Estimates, from a fitted model

# ML-estimated static relative permittivity; ML-estimated Debye temperature [K]; ML-estimated bulk modulus [GPa]; ML-estimated thermal expansion coefficient [×10⁻⁶ K⁻¹]
Ba2Mg2As2O = 19.5 290 52 15.0
TlPK2O3 = 10.8 230 26.6 26.1
monoclinic SmH2NO5 (P21, No. 4) = 8.8 340 52 21.4
In(HO)3 = 10.5 410 61 17.1
Ca2RhSbO6 = 14.6 510 171 9.9
trigonal Ba5PSb3O15 (P-3m1, No. 164) = 15.9 360 97 12.6
KInI4 = 6.7 100 10.0 30.7
K2Na2S3N2O6 = 5.8 320 26.5 31.0
Sr4Pr2V4O17 = 12.7 380 79 9.0
La8Ho2Al6Fe2O27 = 22.7 500 177 8.6
Ba2LaPO6 = 17.7 360 106 10.4
IrMnO3 = 14.8 400 207 7.1
PdBr = 9.9 160 32.1 25.9
BLa3Zn7Ge3O16 = 15.5 370 110 10.3
O7Pb2Sr2Zn = 17.7 320 122 11.7
hexagonal Cd0.98Hg0.02S (P63mc, No. 186) = 8.8 210 60 3.2
MgCa2WS6 = 14.0 300 55 13.7
AuScO3 (C2/c) = 12.8 380 152 8.1
EuBiS3 = 28.3 220 56 12.9
orthorhombic SrK6O4 (Pnna, No. 52) = 10.7 300 36.8 25.7
NaScP1.7As0.3O7 = 8.3 530 75 7.9
KGeClO5 = 6.3 320 30.9 32.6
Tb0.39VSb0.61O4 = 13.1 450 119 6.6
TiBr0.25I3.75O12 = 20.5 270 37.4 22.9
Ta0.37AgIr0.63O3 = 24.9 260 131 7.7
Li3InSe3 = 8.7 250 30.7 16.6
LiLuW3O8 = 16.4 400 165 8.2
Se0.7Te0.3O2 = 17.6 230 36.0 21.1
La4Zn2C2Br7 = 12.2 190 31.8 19.0
NbNdO6Ti = 34.7 470 139 7.5
Ba2DyNbFe0.0045Ce0.0135O6.04 = 40.8 440 149 7.5
Zn2Ge2N2O3 = 8.5 450 120 3.7